Approximate values from a learned model (not simulated directly)

With ML-DFT (r2SCAN), we obtain for ScTi2Cd4Rh10 in R3m a longitudinal elastic wave velocity (vl) of 5.16 km s⁻¹.

With ML-DFT (r2SCAN), we obtain for Fe2PdAg in F-43m a longitudinal elastic wave velocity (vl) of 4.63 km s⁻¹.

With ML-r²SCAN+rVV10, we obtain for Cs2ReI6 in Fm-3m a longitudinal elastic wave velocity (vl) of 2.07 km s⁻¹.

With ML-DFT (r2SCAN), we obtain for Mg6Sc2V3Pt9 in Pm-3m a longitudinal elastic wave velocity (vl) of 4.42 km s⁻¹.

Calculations on Cs2SrPu3O12 in P-1 with ML-r²SCAN+U yield a longitudinal elastic wave velocity (vl) of 3.23 km s⁻¹.

With ML-r²SCAN+rVV10, we obtain for Y6Tm12Si4Sn3Ge2Se9 in C2/m a longitudinal elastic wave velocity (vl) of 4.43 km s⁻¹.

With ML-DFT (r2SCAN), we obtain for LaRhZnGa2 in I-4m2 a longitudinal elastic wave velocity (vl) of 4.13 km s⁻¹.

Calculations on La3NiZn3 in Imm2 with ML-DFT (r2SCAN) yield a longitudinal elastic wave velocity (vl) of 3.12 km s⁻¹.

Calculations on VMo4Ge3 in I4/mcm with ML-DFT (r2SCAN) yield a longitudinal elastic wave velocity (vl) of 6.23 km s⁻¹.

With ML-DFT (r2SCAN), we obtain for RhIrYAl in F-43m a longitudinal elastic wave velocity (vl) of 4.93 km s⁻¹.

Calculations on K2TiBr6 (potassium hexabromotitanate(IV)) in Fm-3m with ML-r²SCAN+rVV10 yield a longitudinal elastic wave velocity (vl) of 2.81 km s⁻¹.

With ML-r²SCAN+rVV10, we obtain for PtSeS in P3m1 a longitudinal elastic wave velocity (vl) of 3.45 km s⁻¹.